C3TaO8 [P1] / ML-r²SCAN+U shifted to the HSE06 gap / birefringence value (Δn) at λ = 589 nm: 0.18
K2TlS9 [P3121] / ML-r²SCAN+rVV10 shifted to the HSE06 gap / birefringence value (Δn) at λ = 589 nm: 0.4
C12H14Br2N2O2 [C2/c] / ML-r²SCAN+rVV10 shifted to the HSE06 gap / birefringence value (Δn) at λ = 589 nm: 0.3
C12H19GaO3 [P-1] / ML-r²SCAN+rVV10 shifted to the HSE06 gap / birefringence value (Δn) at λ = 589 nm: 0.17
KRbCrFeTe2S2 [C2/c] / ML-r²SCAN+rVV10 shifted to the HSE06 gap / birefringence value (Δn) at λ = 589 nm: 1.0
strontium cadmium cobalt fluoride SrCdCoF7 [No. 62] / ML-r²SCAN+U shifted to the HSE06 gap / birefringence value (Δn) at λ = 589 nm: 0.04
K10Li2La3BO12 [No. 14] / ML-r²SCAN shifted to the HSE06 gap / birefringence value (Δn) at λ = 589 nm: 0.017
Mg17Cu3Sb12P [P-4m2] / ML-r²SCAN shifted to the HSE06 gap / birefringence value (Δn) at λ = 589 nm: 0.17